Machine-learning estimates, not calculations

| Formula | Functional | Work of separation [J/m²] |
|---|---|---|
| hexagonal MnBi(10-10)/bcc Li(110) | ML-predicted r2SCAN+rVV10 | 1.52 |
| β-Mo2N(101)/hexagonal Ti(0001) | ML-predicted r2SCAN+rVV10 | 5.06 |